Estimates for ideal, clean interfaces

Pm-3m YMg(111) on P63/mmc Tm(0001) by ML-r2SCAN+rVV10 => work of separation 2.1 J m-2
Pmmn Ag3Sn(001)/Pnma ZrPtGe(100) junction by ML-r2SCAN+rVV10 => work of separation 2.8 J m-2
Pnma NiGe(001)/P6_3mc GaN(11-20) junction by ML-r2SCAN+rVV10 (remark: this method failed a lab check: work of separation) => work of separation 2 J m-2
Pnma LaRhO3(100)/Fddd Ag2SO4(011) junction by ML-r2SCAN+rVV10 => work of separation 1.4 J m-2